1. Sr₇SiN₆ (Pbcn, #60), temperature: 300: ML-DFT-r2SCAN mean lattice thermal conductivity with one isotope of each element at 300 K by the Boltzmann equation in r2SCAN 1.91 W/(m K)
2. CsInBi2Sb2 (Pnma), temperature: 300: ML-r2SCAN+rVV10 mean lattice thermal conductivity with one isotope of each element at 300 K by the Boltzmann equation in r2SCAN 1.00 W/(m K)
3. La₂CdH₂CO₇ (P-3m1, #164), 300 K: ML-DFT-r2SCAN isotopically pure lattice thermal conductivity 2.05 W/(m K)
4. ThS2 (P-3m1), temperature: 300: ML-r2SCAN+rVV10 mean lattice thermal conductivity with one isotope of each element at 300 K by the Boltzmann equation in r2SCAN 9.2 W/(m K)
5. LuTaO4 (I41/acd), at 300 K: ML-DFT-r2SCAN isotopically pure lattice thermal conductivity 3.08 W/(m K)
6. Sr2Mg(BO3)2 (C2/m), at 300 K: ML-DFT-r2SCAN isotopically pure lattice thermal conductivity 4.7 W/(m K)
7. Ba₂ZnAg₅BiS₇ (P-1, #2): ML-r2SCAN+rVV10 mean lattice thermal conductivity with one isotope of each element at 300 K by the Boltzmann equation in r2SCAN 0.47 W/(m K)
8. InBiTe₃ (R3m, #160), 300 K: ML-r2SCAN+rVV10 isotopically pure lattice thermal conductivity 0.82 W/(m K)